# Estimates from a network trained on simulations for real and hypothetical materials (not calculations)

When the NiPtTe2 (10-10) surface (space group No. 160) is calculated with ML-r2SCAN+rVV10, the work function is 4.89 eV.
When the Au4BiSb (100) surface (space group No. 216) is calculated with ML-DFT (LDA), the work function is 4.76 eV.